Machine-learning estimates, not calculations

Q: What does ML-estimated r2SCAN+rVV10 give for TaTe₂(201̄) (C2/m) grown on FeNi₃(110) (Pm3̄m)?
A: The interface separation energy is 1.56 J/m^2.

Q: What does ML-estimated r2SCAN+rVV10 give for I4/mcm Mo2B(101) on P3121 Te(10-10) (remark: this method failed a lab check: work of separation)?
A: The interface separation energy is 2.85 J/m^2.

Task: estimate the ML-estimated r2SCAN+rVV10 result for LaRh₂(110) (Fd3̄m) grown on LaSn₃(110) (Pm3̄m).
Answer: interface separation energy 2.78 J/m^2

Q: What does ML-estimated r2SCAN+rVV10 give for Mo(110) on CoSi2(110) (fluorite structure) (remark: this method has passed no lab check, and failed one on pairs that react)?
A: The work of interfacial separation per unit area is 4.4 J/m^2.

Task: estimate the ML-estimated r2SCAN+rVV10 result for I-42d AgAlSe2(101) on Fm-3m MnO(100).
Answer: interface separation energy 0.98 J/m^2

Q: What does ML-estimated r2SCAN+rVV10 give for Ta(111) (Im3̄m) grown on CaMg₂Bi₂(0001) (P3̄m1) (remark: this method failed a lab check: work of separation)?
A: The interface separation energy is 2.59 J/m^2.

Task: estimate the ML-estimated r2SCAN+rVV10 result for CaSO₄(001) (Cmcm) grown on LiO(0001) (P6₃/mmc).
Answer: interface separation energy 0.47 J/m^2

Q: What does ML-estimated r2SCAN+rVV10 give for Fm-3m CoSi2(110) on P63/mmc ZrNi3(0001)?
A: The interface separation energy is 4.07 J/m^2.

Q: What does ML-estimated r2SCAN+rVV10 give for Cu(111) (Fm3̄m) grown on ZrW₂(111) (Fd3̄m)?
A: The interface separation energy is 4.15 J/m^2.

Q: What does ML-estimated r2SCAN+rVV10 give for ScAlN₂(010) (Pmc2₁) [wurtzite (10-10)] grown on CuAlTe₂(110) (I4̄2d)?
A: The interface separation energy is 1.25 J/m^2.

Q: What does ML-estimated r2SCAN+rVV10 give for R-3m KLaS2(10-14) on I41/amd NbBO4(110)?
A: The interface separation energy is 0.48 J/m^2.

Task: estimate the ML-estimated r2SCAN+rVV10 result for Ti₃AlC₂(0001) (P6₃/mmc) grown on ZrO₂(100) (Pca2₁) (remark: this method failed a lab check: work of separation).
Answer: interface separation energy 3.32 J/m^2

Q: What does ML-estimated r2SCAN+rVV10 give for P-31c Ti3O(10-10) on I4/mmm HfH2(112)?
A: The interface separation energy is 2.98 J/m^2.

Task: estimate the ML-estimated r2SCAN+rVV10 result for ZrSiSe(001) (P4/nmm) grown on CaZn₂As₂(0001) (P3̄m1) (remark: this method failed a lab check: work of separation).
Answer: interface separation energy 0.5 J/m^2

Task: estimate the ML-estimated r2SCAN+rVV10 result for Lu(101̄0) (P6₃/mmc) grown on NiGe(101) (Pnma).
Answer: interface separation energy 3.49 J/m^2

Q: What does ML-estimated r2SCAN+rVV10 give for Pnnm Ti2Se(100) on Fm-3m Ac(110)?
A: The interface separation energy is 1.92 J/m^2.

Q: What does ML-estimated r2SCAN+rVV10 give for LaInO₃(110) (Pnma) grown on Nb₂O₅(100) (C2/c)?
A: The interface separation energy is 1.63 J/m^2.

Task: estimate the ML-estimated r2SCAN+rVV10 result for Pd(100) (Fm3̄m) grown on NaMgF₃(101) (Pnma) (remark: this method failed a lab check: work of separation).
Answer: interface separation energy 0.67 J/m^2

Q: What does ML-estimated r2SCAN+rVV10 give for F-43m CuCl(110) on Ia-3 Lu2O3(110)?
A: The interface separation energy is 1.11 J/m^2.

Q: What does ML-estimated r2SCAN+rVV10 give for HfMo₂(111) (Fd3̄m) grown on GaF₃(011̄2) (R3̄c) (remark: this method failed a lab check: work of separation)?
A: The interface separation energy is 2.46 J/m^2.

Task: estimate the ML-estimated r2SCAN+rVV10 result for PrH₂(111) (Fm3̄m) grown on C(110) (Fd3̄m) (remark: this method failed a lab check: work of separation).
Answer: interface separation energy 3.3 J/m^2

Task: estimate the ML-estimated r2SCAN+rVV10 result for Pt3Sn(111) on C-ended Ti3AlC(001) (antiperovskite structure) (remark: this method has passed no lab check, and failed one on pairs that react).
Answer: work of interfacial separation per unit area 3.52 J/m^2

Q: What does ML-estimated r2SCAN+rVV10 give for TiSb₂(112) (I4/mcm) grown on TaIr₃(111) (Pm3̄m)?
A: The interface separation energy is 3.19 J/m^2.

Q: What does ML-estimated r2SCAN+rVV10 give for Zr-terminated orthorhombic perovskite-structured SrZrO₃(010) covered by Na(110) (remark: this method failed a lab check: a work of adhesion's change between two substrates)?
A: The work of interfacial separation per unit area is 0.73 J/m^2.